Neither calculated nor measured, every value below is a machine-learned model's estimate of what the named method would find. Some random noise has been added.

With exchange and correlation described by estimated r2SCAN, the segregation energy (energy change on moving the dopant from inside the semiconductor to its most stable interface site) for one Nb atom in an interstitial position where IrGe (MnP type) meets SiGe(110) (remark: an idealized interface) is about -2.5 eV.
Q: What is the estimated HSE06 binding energy (energy released when two neutral defects form a neutral pair) for a defect pair in MgO with substitutional Cu on the Mg site next to a single Zn interstitial? A: 6.9 eV.
Estimated r2SCAN | a single vanadium interstitial sitting between the NbNi3 (relaxed from COD 1522733) film and the Si(001) surface (remark: an idealized interface) | solute segregation energy (energy with the dopant at its preferred interface site less that with it in the semiconductor) | -2.1 eV
Estimated HSE06 binding energy (energy released when two neutral defects form a neutral pair) for an extra Al atom between lattice sites next to the Ru-on-In substitution in bixbyite In2O3: 0.7 eV.
Using estimated r2SCAN, we find that the bulk-to-interface segregation energy for an extra Sc atom between lattice sites at the junction of PdH and Si(111) (remark: an idealized interface) is about -3.2 eV.
Result for Na(110) on B-ended rhombohedral MoB2-type MoB2(0001) with 4.2 N atoms per square nanometre trapped beneath the film (remark: this method has passed no lab check, and failed one on pairs that react), estimated r2SCAN+rVV10 level, film-substrate work of separation (including relaxation, with the impurity remaining on the surface where it is more stable): 2.2 J/m².
Estimated r2SCAN dopant segregation energy (positive if the dopant prefers the semiconductor interior to every interface site) for the In-on-Ge substitution where Zr meets Ge(001) (remark: an idealized interface): about -1.3 eV.
The work of separation (relaxed, with the impurity staying on whichever surface gives the lower energy) for CoAl(110) on TiO2(101) (rutile structure) with O impurities at 8.0e14 cm⁻² where the two meet (remark: not checked against measurements), according to estimated r2SCAN, is 1.01 J/m².
In this work, the binding energy for an interstitial Ti atom in the first coordination shell of a single Mn interstitial in SiC (F-43m) (remark: all defects neutral) at the estimated HSE06 level is 2.4 eV.
Estimated r2SCAN puts the relaxed work of separation for NiAl(110) on N-ended ε-Fe2N-type Ta2N(-12-11) with 9.8 atoms of P per square nanometre trapped beneath the film (remark: not checked against measurements) at 1.5 J/m2.
[estimated r2SCAN] The interface segregation energy (lowest-energy interface site minus semiconductor bulk site) for an extra O atom between lattice sites at the interface between Mo3Si (A15) and Ge(111) (remark: an idealized interface) is -1.0 eV.
Evaluating the complex binding energy (sum of the two neutral formation energies minus that of the neutral pair) for a single Na interstitial and the Y_Si substitutional defect on neighbouring sites in SiGe, ordered as zinc blende (the real alloy is random) with estimated HSE06 gives 1.8 eV.
The estimated r2SCAN functional places the segregation energy per dopant atom for Al substituting for Si at the Yb (fcc)/Si(111) interface (remark: an idealized interface) at about -0.7 eV.
Modelling one Fe atom in an interstitial position at the interface of Si(001) with an overlayer of Cr (remark: an idealized interface) with estimated r2SCAN, one finds that the interface segregation energy is -2.5 eV.
Modelling the amorphous Al0.6Hf0.4O1.7/SiGe(001) interface with one Mn atom in an interstitial position (remark: an idealized interface; a learned potential made the glass) with estimated r2SCAN, one finds that the segregation energy per dopant atom is -0.1 eV.
Modelling Cu(111) on ilmenite-type ZnTiO3(0001) with H at 12.0 atoms per nm² trapped beneath the film (remark: this method failed a lab check: a work of adhesion's change between two substrates) with estimated r2SCAN+rVV10, one finds that the impurity-modified work of separation is 0.7 J/m².
